{"compound": "ErCrF6", "space_group": "P312", "method": "ML-r²SCAN+U", "remark": "4f levels left out", "predicted least direct gap slope with log volume [eV]": -1.43}
{"compound": "cesium sodium erbium chloride (Cs2NaErCl6)", "space_group": "Fm-3m", "system": "H interstitial defect (H(i)), in the growth that favours it most", "method": "ML-r²SCAN+rVV10 with HSE06 band edges", "remark": "further charges may be stable", "formation energy with Fermi level at valence band top (charge 0) [eV]": 3.16}
{"compound": "C2Pt3In", "space_group": "R-3m", "method": "ML-DFT (r2SCAN)", "reflectance (633 nm) [%]": 51.9}
{"compound": "cesium thallium uranium selenide (Cs3TlU2Se6)", "space_group": "C2/m", "method": "ML-r²SCAN+rVV10", "distance to the next valence band of its spin [eV]": 0.163}